Approximate values from a learned model for real and hypothetical materials (not calculations)

When the (20-1) surface of Mn11As2O16 (C2/m) is calculated with ML-RPBE, the E_ads of CH3 (RPBE) is 0.7 eV.

When RaHfV2O8(0001) (P-3m1) (from the bulk band edges) is calculated with ML-HSE06, the VBM depth below vacuum is 6.5 eV.

When Al2B3(131) (Cmcm) is calculated with ML-r²SCAN, the work function Φ is 4.3 eV.

We ran ML-r²SCAN on the (001) surface of NiHf2O5 (Pc) (from the bulk band edges) and found that its VBM depth below vacuum is 6.6 eV.

We ran ML-r2SCAN and r2SCAN+rVV10 on Y6MgS6Br4Cl4 (Pmm2) and found that its electronic dielectric constant is 4.0.

We ran ML-r²SCAN on Zn19Hf11Zr8NbN40 (Cm) and found that its ΔHf is -1.1 eV atom⁻¹.

When the interface between Ho0.7Mg0.3O1.35 and In2AsP is calculated with ML-r2SCAN with hybrid band edges (remark: a learned potential made the glass; this method failed a lab check; 4f levels left out), the conduction band offset Ec(Ho0.7Mg0.3O1.35) − Ec(In2AsP) is 2.7 eV.

We ran ML-r²SCAN on amorphous TiBaOx (Ti:Ba = 89:11) (remark: a learned potential made the glass) and found that its static relative permittivity is 29.

We ran ML-r2SCAN+rVV10 on MoSe2 monolayer/V(110) and found that its unrelaxed work of adhesion is 1.8 J/m^2.

We ran ML-r2SCAN+rVV10 with HSE06 band edges on a Sn self-interstitial (Sn_i) in Ba2SnS4 (P21/m) (growth conditions giving the lowest defect formation energy) (remark: further charges may be stable) and found that its formation energy (EF = Eg/2) is 2.2 eV.

When amorphous Si0.53Li0.32B0.15Ox is calculated with ML-r²SCAN (remark: a learned potential made the glass), the static relative permittivity is 5.2.

We ran ML-HSE06 on Fe2GeCl8 (P-1) and found that its predicted band gap is 2.6 eV.

When Ca2YScS4 (P2/m) is calculated with ML-r²SCAN, the shear modulus of elasticity is 52 GPa.

When the GaAs1−xPx (x = 0.125)/AlxGa1−xAs (x = 0.6875) heterojunction, (001) orientation, at the in-plane lattice constant of InP is calculated with ML-HSE06 + SOC (remark: this method failed a lab check), the conduction band offset Ec(Al0.6875Ga0.3125As) − Ec(GaAs0.875P0.125) is 0.4 eV.

When a MoIr contact on InAlAs2(001) is calculated with ML-r2SCAN with HSE06 band edges (remark: this method failed a lab check), the n-SBH is 0.6 eV.

We ran ML-r2SCAN+rVV10 on the tetragonal Cu2CdGeTe4(001)/tetragonal Cu2CdSnS4(001) interface (remark: this method failed a lab check) and found that its work of separation is 0.8 J/m^2.

We ran an ML model of the study of adsorption in HSE06+D4 (starting from r2SCAN's structures) on the (210) surface of CeGdS3 (Pnma) and found that its O adsorption energy (HSE06+D4) is 0.0 eV.

We ran ML-r²SCAN on amorphous S70H30 at 1.818 g/cm³ (remark: a learned potential made the glass) and found that its static relative permittivity is 5.4.

We ran ML-r²SCAN on MoSi on an Al2O3 substrate (remark: a learned potential made the glass; this method failed a lab check) and found that its effective gate work function φm,eff is 4.2 eV.

When BSb2Hg4 (C2/m) is calculated with ML-r²SCAN, the predicted band gap is 0.0 eV.

We ran ML-r2SCAN+rVV10 on amorphous Si-Y-B-O-N (cation ratio Si:Y:B = 45:35:20, N/(N+O) = 0.05) (remark: a learned potential made the glass) and found that its density is 3.5 g/cm3.

We ran an ML model of a dielectric-dependent hybrid + SOC on the Y0.5Bi0.5Sc0.75Lu0.25O3/AgNbO3 heterojunction, (001) orientation, at the in-plane lattice constant of PbHfO3 (remark: this method failed a lab check) and found that its conduction band offset Ec(AgNbO3) − Ec(Y0.5Bi0.5Sc0.75Lu0.25O3) is -1.9 eV.

We ran ML-r²SCAN on Na3AlP2 (Ibam) and found that its effective mass (holes) is 1.2 m₀.

When a tetragonal ZnSnSb2(101)/rhombohedral Th3N4(0001) stack is calculated with ML-r2SCAN+rVV10 with HSE06 band edges, the valence band offset Ev(ZnSnSb2) − Ev(Th3N4) is 1.1 eV.

When the neutral Ni vacancy (V_Ni) in WMo2Ni3Pd3 (Ama2) (Ni-rich chemical potentials) is calculated with ML-r²SCAN, the energy of formation is 1.9 eV.

When Nb4Si3 (P21/c) is calculated with ML-r²SCAN, the intrinsic resistivity at 300 K is 58 μΩ cm.

We ran ML-r²SCAN on Pd12InAu3 (P4/mmm) and found that its ΔHf is -0.2 eV atom⁻¹.

When TiFe4Ge (Cmcm) is calculated with ML-r²SCAN, the ΔHf is -0.1 eV atom⁻¹.

We ran ML-r²SCAN on Nb3Cu on a HfO2 substrate (remark: a learned potential made the glass; this method failed a lab check) and found that its effective gate work function φm,eff is 3.8 eV.

We ran ML-rev-vdW-DF2 on zircon-type tantalum orthoborate and found that its ΔHf is -2.9 eV atom⁻¹.

We ran ML-r²SCAN on Dy2SiO4Se (Pbcm) and found that its ΔHf is -3.3 eV atom⁻¹.

We ran ML-r2SCAN with HSE06 band edges on an Al dopant on a Mg site (Al_Mg) in MgCdSi2P4 (I-4) (growth conditions giving the lowest defect formation energy) (remark: further charges may be stable) and found that its formation energy (EF = Eg/2) is 0.0 eV.